Properties predicted by machine learning for known or invented materials (not simulated directly).

film of tetragonal Hf3Ge2(111) on cubic Bi2Ru2O7(100)
functional: ML-r2SCAN+rVV10
remark: this method failed a lab check
work of separation: 4.79 J/m²

tantalum aluminum oxide glass (Ta0.86Al0.14O2.36)
functional: ML-r2SCAN+rVV10
remark: a learned potential made the glass
density: 7.04 g/cm³

Ra4Ta2O9 (space group P321), temperature: 300
functional: ML-DFT (r2SCAN)
mean lattice thermal conductivity with one isotope of each element at 300 K by the Boltzmann equation in r2SCAN: 1.14 W/(m K)

hexagonal Zr5O3 (space group P6_3/mcm, hexagonal)
functional: ML-r2SCAN+rVV10
plasma frequency: 2.61 eV

tetragonal YPtGe(110) surface (space group I4_1md, tetragonal)
functional: ML-RPBE
adsorption energy of CO by RPBE: -1.05 eV

tetragonal BaHo2PdO5 (space group P4/mbm, tetragonal)
functional: ML-GW (G₀W₀@r2SCAN)
remark: 4f levels left out
predicted band gap: 4.24 eV

tetragonal HPN2 (space group I-42d, tetragonal)
functional: ML-r2SCANh
electronic permittivity: 3.61

BeHfAs2 (space group I-42d), Be vacancy, in the growth that favours it most
functional: ML-r2SCAN with HSE06 band edges
remark: further charges may be stable
formation energy with Fermi level in mid gap: 1.35 eV

Si0.7Y0.3O1.85 on a GaAs substrate
functional: ML-r2SCAN with hybrid band edges
remark: a learned potential made the glass; this method failed a lab check
electron barrier: 3.12 eV

CsLuHgTe3 (space group Cmcm)
functional: ML-r2SCAN+rVV10
mean lattice thermal conductivity with one isotope of each element at 300 K by the Boltzmann equation in r2SCAN: 0.76 W/(m K)

rhombohedral LiEuBa2Mg4Cr2O8(AsO4)4 (space group R3, rhombohedral)
functional: ML-r2SCAN+rVV10
energy of formation: -2.36 eV per atom

monoclinic Sr8AlGaAs6SeS(100) surface (space group P2_1/c, monoclinic)
functional: an ML model of the study of adsorption in HSE06 (starting from r2SCAN+rVV10's structures)
adsorption energy of O by HSE06: 0.31 eV

Sn-Te-S-Si-Ga glass (29 at.% Te, 16 at.% S, 6 at.% Si and 5 at.% Ga, balance Sn)
functional: ML-r2SCAN+D3
remark: a learned potential made the glass
formation energy: -0.14 eV/atom

Gd2MgO4 (space group P-3m1)
functional: ML-hybrid DFT (HSE06)
electronic permittivity: 3.67

film of tetragonal Zr5Te4(110) on orthorhombic Sb2Se3(100)
functional: ML-r2SCAN+rVV10
remark: this method failed a lab check
work of separation: 0.63 J/m²

film of rhombohedral Ba2PCl(0001) on orthorhombic NiSi(001)
functional: ML-r2SCAN+rVV10
remark: this method failed a lab check
work of separation: 0.76 J/m²